Estimates for ideal, clean interfaces

cubic LaN(100) with an orthorhombic GeS(100) overlayer / surrogate r²SCAN+rVV10 / interfacial work of separation 0.94 J m⁻²
Re(0001) on an YB-terminated YB₂(11−21) substrate / surrogate r²SCAN+rVV10 (remark: this method has passed no lab check, and failed one on pairs that react) / interfacial work of separation 4.28 J m⁻²
hexagonal Ru(0001) with a hexagonal Be(10-10) overlayer / surrogate r²SCAN+rVV10 / interfacial work of separation 5 J m⁻²
cubic Laves phase ScNi₂(100) with a tetragonal Mo₂N(001) overlayer / surrogate r²SCAN+rVV10 / interfacial work of separation 3.32 J m⁻²
tetragonal NdOBr(001) with a hexagonal LaSeF(10-10) overlayer / surrogate r²SCAN+rVV10 / interfacial work of separation 0.5 J m⁻²
Cmcm HfSi2(001) on Pmmn CuTe(001) / surrogate r²SCAN+rVV10 / interfacial work of separation 0.57 J m⁻²
Ir(001) on a CaMoO₄(112) substrate / surrogate r²SCAN+rVV10 (remark: this method failed a lab check: a work of adhesion's change between two substrates) / interfacial work of separation 1.09 J m⁻²
NaCl-type ThP(100) with a bct In(110) overlayer / surrogate r²SCAN+rVV10 / interfacial work of separation 1.12 J m⁻²
P-6m2 MoC(10-10) on F-43m ZnTe(111)B / surrogate r²SCAN+rVV10 (remark: this method failed a lab check: work of separation) / interfacial work of separation 0.78 J m⁻²
Ce(111) on a HfN(110) substrate / surrogate r²SCAN+rVV10 (remark: this method has passed no lab check, and failed one on pairs that react) / interfacial work of separation 3.53 J m⁻²
orthorhombic CuTe(001) with an orthorhombic HfSi(110) overlayer / surrogate r²SCAN+rVV10 / interfacial work of separation 0.89 J m⁻²
P63/mmc Lu(10-10) on P4/nmm LaOF(101) / surrogate r²SCAN+rVV10 (remark: this method failed a lab check: work of separation) / interfacial work of separation 1.34 J m⁻²
hexagonal ZnO(0001)A with a delafossite PtCoO₂(01-12) overlayer / surrogate r²SCAN+rVV10 (remark: this method failed a lab check: work of separation) / interfacial work of separation 1.64 J m⁻²
P4/nmm InBi(001) on P42/nmc HfO2(001) / surrogate r²SCAN+rVV10 (remark: this method failed a lab check: work of separation) / interfacial work of separation 0.42 J m⁻²
Pbam Ru5Si3(110) on Pm-3m PrHg(110) / surrogate r²SCAN+rVV10 / interfacial work of separation 3.45 J m⁻²
body-centered cubic Nb(110) with an orthorhombic HfSi₂(001) overlayer / surrogate r²SCAN+rVV10 / interfacial work of separation 3.82 J m⁻²